# A fitted model's guesses

formula, symmetry, system, functional, E_vac − E_VBM [eV]
strontium hexafluorozirconate (SrZrF6), P-1, "(010) face, from the bulk band edges", ML-r²SCAN, 9.71
C5H8N2O2, Pnma, "(101) surface, from the bulk band edges", ML-HSE, 6.29
(310)-oriented Ba4MgO5 surface, I4/m, from the bulk band edges, ML-r²SCAN, 3.09
(0001)-oriented Na4HfMg2NiSe8 surface, P3, from the bulk band edges, ML-HSE, 4.87
(001)-oriented orthorhombic cesium perrhenate surface, -, from the bulk band edges, ML-r²SCAN, 7.86
(310)-oriented In2GaN3 surface, Cmc2_1, from the bulk band edges, ML-HSE, 5.91
yttrium oxysulfate (Y2O2(SO4)), C2/c, "(110) face, from the bulk band edges", ML-r²SCAN, 6.81
(10-1)-oriented SrMg2Co2W2O12 surface, P2_1/c, from the bulk band edges, ML-r2SCAN+U, 7.04